# Estimates from a network trained on simulations for known or invented materials

ML-r2SCAN meta-GGA predicts that SmZnSbO (P4/nmm) has a high-frequency dielectric constant ε_∞ of 10.4.
ML-HSE06 hybrid DFT gives Tm2Ni2O7 (Fd-3m) a high-frequency dielectric constant ε_∞ of 8.4.
ML-r²SCAN+U and HSE06 gives FeGeVO6 (P4_2nm) a high-frequency dielectric constant ε_∞ of 6.56.
ML-HSE06 hybrid DFT predicts that C15H17Cl2NO2 (P2_1) has a high-frequency dielectric constant ε_∞ of 2.69.
ML-HSE06 hybrid DFT predicts that Sr3CrNbO7 (I4mm) has a high-frequency dielectric constant ε_∞ of 4.26.
ML-HSE06, on the structure from r²SCAN+U predicts that lanthanum vanadate (LaVO4) (I4_1/amd) has a high-frequency dielectric constant ε_∞ of 3.67.
ML-r2SCAN meta-GGA gives Sr2CaTeO6 (Fm-3m) a r2SCAN electronic dielectric constant of 3.43.
ML-HSE06 hybrid DFT gives PdMoS4 (Cmm2) a high-frequency dielectric constant ε_∞ of 8.5.